Machine-learning estimates, not calculations

With ML-estimated r2SCAN+rVV10, we obtain for Cmcm Nb2B3 (010) with a Pm-3m TiRe (110) overlayer a work of separation of 4.62 J/m².
Calculations on I-4 BAsO4 (100) with a Pm-3n Mo3Ga (100) overlayer with ML-estimated r2SCAN+rVV10 (remark: this method failed a lab check: work of separation) yield a work of separation of 1.56 J/m².
With ML-estimated r2SCAN+rVV10, we obtain for Pm-3m CuAu3 (110) with a Pm-3m YPt3 (111) overlayer a work of separation of 2.79 J/m².
Calculations on P42/mnm SnO2 (100) with a P212121 BaSiO3 (001) overlayer with ML-estimated r2SCAN+rVV10 yield a work of separation of 1.08 J/m².
Calculations on P42/mnm MoO2(101) on I4/m Ti5Te4(100) with ML-estimated r2SCAN+rVV10 yield a work of separation of 1.43 J/m².
With ML-estimated r2SCAN+rVV10, we obtain for I4/mmm Pa (110) with a P-6m2 MoP (10-11) overlayer a work of separation of 4.14 J/m².
Calculations on Pnma TiSi (110) with a P63/mmc Ti2AlN (0001) overlayer with ML-estimated r2SCAN+rVV10 yield a work of separation of 3.92 J/m².
Calculations on CoAl (110)/La2SiO5 (−101) with ML-estimated r2SCAN+rVV10 (remark: this method failed a lab check: a work of adhesion's change between two substrates) yield a work of separation of 1.26 J/m².
Calculations on Fd-3m C(100) on Pca21 CoAsS(100) with ML-estimated r2SCAN+rVV10 yield a work of separation of 3.52 J/m².
Calculations on P-3m1 CaCd2As2 (0001) with a R-3m KErTe2 (0001) overlayer with ML-estimated r2SCAN+rVV10 yield a work of separation of 0.41 J/m².
With ML-estimated r2SCAN+rVV10, we obtain for Fm-3m Pd (100) with a R-3m B13C2 (0001) overlayer a work of separation of 4.45 J/m².
Calculations on Ba (110)/GaN (10−10) with ML-estimated r2SCAN+rVV10 (remark: this method failed its lab check) yield a work of separation of 1.7 J/m².
With ML-estimated r2SCAN+rVV10, we obtain for Fd-3m Ti2C(111) on P4/mbm V3B2(110) a work of separation of 5.68 J/m².
With ML-estimated r2SCAN+rVV10, we obtain for Fm-3m GeTe (100) with a P42/mnm MnO2 (110) overlayer a work of separation of 1.14 J/m².
Calculations on P63mc CdS (11-20) with a P42/mnm RuIn3 (001) overlayer with ML-estimated r2SCAN+rVV10 yield a work of separation of 1.45 J/m².
With ML-estimated r2SCAN+rVV10, we obtain for Pnma TiSi(001) on Fd-3m C(110) (remark: this method failed a lab check: work of separation) a work of separation of 3.52 J/m².
Calculations on Immm LiC (101) with a Fm-3m Ag (100) overlayer with ML-estimated r2SCAN+rVV10 (remark: this method failed a lab check: work of separation) yield a work of separation of 0.61 J/m².
With ML-estimated r2SCAN+rVV10, we obtain for P6/mmm TaB2(10-12) on P42/mnm RuO2(100) a work of separation of 3.79 J/m².
Calculations on P42/nmc ZrO2 (001) with a Fm-3m LiH (100) overlayer with ML-estimated r2SCAN+rVV10 yield a work of separation of 0.69 J/m².
With ML-estimated r2SCAN+rVV10, we obtain for Pm-3m BaSnO3 (100) with a Fm-3m HgPo (100) overlayer (remark: this method failed a lab check: work of separation) a work of separation of 0.67 J/m².
Calculations on P6/mmm BaAg5 (10-10) with a P42/mnm MoO2 (100) overlayer with ML-estimated r2SCAN+rVV10 yield a work of separation of 1.59 J/m².
With ML-estimated r2SCAN+rVV10, we obtain for C2/m AlNbO4(20-1) on I4/mmm Sr2ZnN2(001) a work of separation of 2.4 J/m².
Calculations on P-3m1 Ta2C (10-10) with a Cmcm BaPd (010) overlayer with ML-estimated r2SCAN+rVV10 yield a work of separation of 1.98 J/m².
With ML-estimated r2SCAN+rVV10, we obtain for P4/mmm K2PdCl4(111) on P63mc AlN(10-10) a work of separation of 0.57 J/m².
Calculations on P63/mmc Be (0001) with a Fm-3m Pd (111) overlayer with ML-estimated r2SCAN+rVV10 yield a work of separation of 4.66 J/m².
With ML-estimated r2SCAN+rVV10, we obtain for Pm-3m YAg (111) with a P63/mmc Mg (10-11) overlayer a work of separation of 1.77 J/m².
Calculations on R-3 SbI3 (0001) with a P63/mmc Li3P (0001) overlayer with ML-estimated r2SCAN+rVV10 yield a work of separation of 0.46 J/m².
Calculations on Fm-3m CaF2 (111) with a Fm-3m KBr (100) overlayer with ML-estimated r2SCAN+rVV10 yield a work of separation of 0.24 J/m².
With ML-estimated r2SCAN+rVV10, we obtain for Pt (111)/NbN (110) (remark: this method has passed no lab check, and failed one on pairs that react) a work of separation of 4.32 J/m².
With ML-estimated r2SCAN+rVV10, we obtain for Pm-3m TmIn3 (111) with an I41/amd Sn (100) overlayer a work of separation of 1.37 J/m².
Calculations on Zn(0001) on Na2O(110) (antifluorite structure) with ML-estimated r2SCAN+rVV10 (remark: this method failed a lab check: a work of adhesion's change between two substrates) yield a work of separation of 1.12 J/m².
Calculations on Fm-3m Cu(111) on R-3m LiPb(11-20) with ML-estimated r2SCAN+rVV10 yield a work of separation of 1.8 J/m².